Properties predicted by machine learning for real and hypothetical materials (not simulated directly).

ML-r2SCAN meta-GGA gives rhombohedral InPd6Ca2B (R-3m, no. 166) an interband contribution to ε_2 at 3 eV of 8.1.